HfTiO4 (C2/m), at 300 K
functional: ML-r²SCAN+rVV10
lattice part of the thermal conductivity along c: 5.4 W m-1 K-1

monoclinic Nd2W4O15 (No. 14), evaluated at temperature T = 300 K
functional: ML-r²SCAN
lattice part of the thermal conductivity along c: 0.96 W m-1 K-1

monoclinic CaTi(BO3)2 (No. 9), evaluated at temperature T = 300 K
functional: ML-r²SCAN
lattice part of the thermal conductivity along c: 4.7 W m-1 K-1

trigonal Sr3Sc2MoO9 (No. 164), evaluated at temperature T = 300 K
functional: ML-r²SCAN
lattice part of the thermal conductivity along c: 2.79 W m-1 K-1